Estimates, from a fitted model

Columns: ML-estimated band-gap energy [eV]; ML-estimated electronic dielectric constant; ML-estimated static dielectric constant ε_s; ML-estimated thermal conductivity [W/(m K)]; ML-estimated bulk modulus [GPa]
Sb1.75Bi0.25S3 | 1.5, 12, 80, 0.9, 31.1
Li0.2Zn0.9Ge1.1In0.8N3 | 2.4, 5.2, 11, 12, 150
CuMgAlS3 | 3.3, 4.9, 8, 1.5, 77
LaFe4Sb4.8S7.2 | 0.50, 15, 30, 1.7, 69
NiSb2TeO8 | 3.2, 4.2, 12, 4.0, 96
Cs2TaAgSe4 | 2.3, 4.4, 7.2, 0.57, 14.9
TlSc(SeO3)2 | 4.5, 3.6, 13, 1.4, 32.6
Cs2In2OS3 | 3.2, 3.9, 9, 0.8, 27.3
Gd2HgS4 | 2.1, 6.4, 16, 1.5, 71
In0.87Ni0.13TaO4 | 4.4, 4.5, 24, 4.4, 204
Bi0.79Y0.21VO4 | 2.6, 5.3, 32, 1.5, 82
Lu0.8Yb0.2VO4 | 3.7, 3.9, 11, 5.7, 147
NdIn0.96V0.04O3 | 3.5, 4.2, 20, 3.6, 168
NaPS2 | 2.6, 4.7, 11, 1.9, 20.8
RbGeAsS3.99Se0.01 | 2.4, 4.9, 11, 0.9, 16.6
Ca3O13S3Si2Sm6 | 3.8, 4.2, 16, 1.9, 114
Sn3SI3Br | 1.9, 8, 33, 0.38, 19.5
tetragonal LiGa0.42In0.58Te2 (I-42d) | 1.8, 6.4, 9, 2.7, 29.6
Pr2SiSe0.2Te0.8O4 | 2.8, 4.8, 15, 2.0, 107
La0.77Bi1.23S3 | 1.1, 11, 46, 0.71, 52
Cs2SnI5.8Br0.2 | 1.3, 4.6, 8, 0.39, 10.4
Rb0.06Cs2.94Sb | 1.4, 6.7, 12, 0.42, 12.5
Zn0.06Mn0.94Ga2Se4 | 2.5, 6.4, 10, 2.7, 44.0
Y4AlSbS9 | 2.1, 6.6, 18, 0.9, 64